1. LaFe4Al8 (space group I4/mmm, tetragonal): ML-r2SCAN vibrational free energy F_vib at T = 100 K 42.2 meV/atom
2. ZnBSe2 (space group I-42d, tetragonal): ML-r2SCAN vibrational free energy F_vib at T = 100 K 45.0 meV/atom
3. L21 ScCo2Sn: ML-r2SCAN vibrational free energy F_vib at T = 100 K 32.2 meV/atom
4. NaCCoWO6 (space group P21, monoclinic): ML-r²SCAN+U vibrational free energy F_vib at T = 100 K 82.8 meV/atom
5. MgRh6B5 (space group R3, rhombohedral): ML-r2SCAN vibrational free energy F_vib at T = 100 K 55.9 meV/atom
6. Ga4As2S9 (space group P-3c1, trigonal): ML-r²SCAN+U vibrational free energy F_vib at T = 100 K 33.8 meV/atom
7. MgB2C2 (space group I4/mcm, tetragonal): ML-r2SCAN vibrational free energy F_vib at T = 100 K 121.8 meV/atom
8. YCoO3 (space group Pnma): ML-r²SCAN+U vibrational free energy F_vib at T = 100 K 70.2 meV/atom
9. Ba3AlS7 (space group Cmcm): ML-r2SCAN vibrational free energy F_vib at T = 100 K 29.8 meV/atom
10. CuVO3 (space group C2/m, monoclinic): ML-r2SCAN vibrational free energy F_vib at T = 100 K 65.4 meV/atom
11. Ca(NH2)I (space group Pmma, orthorhombic): ML-r²SCAN+rVV10 vibrational free energy F_vib at T = 100 K 140.5 meV/atom
12. Rb2Zn3S4 (space group Ibam, orthorhombic): ML-r²SCAN+rVV10 vibrational free energy F_vib at T = 100 K 25.3 meV/atom